Surrogate-model predictions

{"compound": "diamond cubic Si", "space_group": "Fd-3m", "system": "interstitial C next to interstitial vanadium (V, which isn't a vacancy)", "method": "estimated hybrid DFT (HSE06)", "remark": "shallow levels aren't counted", "(+/0) charge transition level above the VBM [eV]": 0.77}
{"compound": "monoclinic HfO2", "space_group": "P21/c", "system": "one Na atom in place of a host Hf atom in the first coordination shell of substitutional Ca on the Hf site", "method": "estimated HSE06", "binding energy of the -3 complex [eV]": 0.48}
{"compound": "3C-SiC", "space_group": "F-43m", "system": "Be on Si's site next to N on C's site", "method": "ML-predicted HSE06", "binding energy of the complex formed via Be_Si(-2) + N_C(+1) → Be_Si–N_C(-1) [eV]": 1.79}
{"compound": "HfSiO4", "space_group": "I41/amd", "system": "interstitial N atom in the first coordination shell of one Ti atom in place of a host Hf atom", "method": "ML-HSE06", "charge-neutral pair binding energy [eV]": 0.65}
{"compound": "α-Al2O3", "system": "As interstitial carrying total charge +1", "method": "ML-predicted r2SCAN", "migration barrier [eV]": 2.02}
{"compound": "β-Ga2O3", "system": "interstitial Pd with charge 0", "method": "ML-estimated r2SCAN", "kinetic barrier to long-range diffusion [eV]": 0.34}
{"compound": "ZrSiO4", "space_group": "I41/amd", "system": "Sr-on-Si substitution and Al substituting for Si on neighbouring sites", "method": "ML-estimated HSE06", "remark": "shallow levels aren't counted", "ε(+1/0) above the valence band maximum [eV]": 0.84}
{"compound": "cubic GaAs", "system": "La substituting for Ga and Na at an interstitial site on neighbouring sites", "method": "ML-predicted HSE06", "binding energy evaluated at the conduction band's bottom [eV]": 0.15}
{"compound": "2H-MoS2", "space_group": "P63/mmc", "system": "complex of zinc substituting for molybdenum and a V_Mo vacancy", "method": "ML-predicted HSE06", "remark": "shallow levels aren't counted", "location of ε(-1/-2) above the valence band edge [eV]": 0.72}
{"compound": "rutile GeO2", "system": "Te on the O sublattice and F on the O sublattice on neighbouring sites", "method": "ML-estimated HSE06", "remark": "shallow levels aren't counted", "transition level above valence band (+2/+1) [eV]": 0.93}
{"compound": "wurtzite AlN", "system": "Ti_Al substitutional defect and the C-on-Al substitution side by side", "method": "surrogate HSE06", "pair binding energy at total charge +2 [eV]": -0.01}
{"compound": "zinc-blende ZnSe", "space_group": "F-43m", "system": "complex of a Cd_Zn substitution and a zinc vacancy", "method": "estimated HSE06", "binding energy for Cd_Zn(0) + v_Zn(-2) → Cd_Zn–v_Zn(-2) [eV]": 0.12}
{"compound": "cuprite Cu2O", "system": "Al on Cu's site next to Cd on Cu's site", "method": "ML-estimated HSE06", "remark": "shallow levels aren't counted", "energy of the +2/+1 transition below the conduction band bottom [eV]": 1.26}
{"compound": "monoclinic ZrO2", "space_group": "P21/c", "system": "O interstitial and the N interstitial side by side", "method": "ML-estimated HSE06", "binding energy (positive if they attract) (between neutral defects) [eV]": 1.22}
{"compound": "InGaZnO4", "space_group": "P2/m", "system": "Sc on the In sublattice immediately neighbouring the O interstitial, an ordered alloy", "method": "surrogate HSE06", "binding energy (attraction positive) for Sc_In(0) + O_i(0) → Sc_In–O_i(0) [eV]": 0.33}
{"compound": "h-BN", "system": "one Ga atom in place of a host B atom with a vacancy left by a missing B atom as its nearest neighbour", "method": "ML-predicted HSE06", "pair binding energy at total charge -3 [eV]": 1.66}
{"compound": "wurtzite GaN", "system": "first-neighbour pair formed by interstitial Ga and an interstitial Be atom", "method": "ML-estimated HSE06", "energy lowering upon pairing, Be_i(+2) + Ga_i(+3) → Be_i–Ga_i(+5) [eV]": -2.05}
{"compound": "C-type Sc2O3", "system": "1NN complex of As on the O sublattice with a single Te atom replacing O", "method": "surrogate HSE06", "remark": "shallow levels aren't counted", "charge transition level (+5/+3) below the conduction band minimum [eV]": 4.16}
{"compound": "alpha-quartz SiO2", "space_group": "P3221", "system": "interstitial H with a single P atom replacing Si as its nearest neighbour", "method": "surrogate HSE06", "binding energy (positive if they attract) (P_Si(-1) + H_i(-1) → P_Si–H_i(-2)) [eV]": 0.09}
{"compound": "zinc-blende InP", "space_group": "F-43m", "system": "As_P substitution next to a F_i interstitial", "method": "estimated HSE06", "binding energy (positive if they attract) (As_P(0) + F_i(+1) → As_P–F_i(+1)) [eV]": 0.09}
{"compound": "zinc-blende BAs", "system": "As at a site normally held by B adjacent to the Zn_B substitutional defect", "method": "ML-HSE06", "pair binding energy for a Fermi level at mid-gap [eV]": 0.84}
{"compound": "hexagonal La2O3", "space_group": "P-3m1", "system": "nearest-neighbor pair of a Ta_La substitution and C in place of one O atom", "method": "ML-predicted HSE06", "remark": "shallow levels aren't counted", "location of ε(+4/+2) above the valence band edge [eV]": 2.8}
{"compound": "Pt", "space_group": "Fm-3m", "system": "Pt-site N with an adjacent Pt vacancy, fcc", "method": "estimated r2SCAN", "activation energy for migration [eV]": 0.77}
{"compound": "tetragonal SrTiO3", "system": "Al_Ti-In_Sr pair", "method": "ML-estimated HSE06", "binding energy (positive if they attract) (Al_Ti(-1) + In_Sr(+1) → Al_Ti–In_Sr(0)) [eV]": 0.02}